(301) tetragonal Sn8TcW3Zn8 surface (P4/mbm, no. 127)
functional: ML-r²SCAN
γ_surf: 1.0 J/m²

GeMoO4 (Pnna), (001) surface
functional: ML-r²SCAN
γ_surf: 0.4 J/m²